Output of a DFT surrogate for known or invented materials (not first-principles results).

Calculations on Ca$_3$SiF$_2$ (Cmcm) with ML-r2SCAN yield an estimated volume deformation potential of the minimum direct band gap of -0.14 eV.
Calculations on MnIr$_3$ (P6$_3$/mmc) with ML-r2SCAN yield a spin polarization at E$_F$ of 9 %.
Calculations on Sr3Ti2Ga2Ni6Pt12 (I4/mmm) with ML-LDA yield an E of 180 GPa.
With ML-r²SCAN+rVV10, we obtain for Sc$_2$In$_3$Sb$_2$As$_3$ (P$\bar{3}$m1) a largest gap in the phonon spectrum of 7 cm^-1.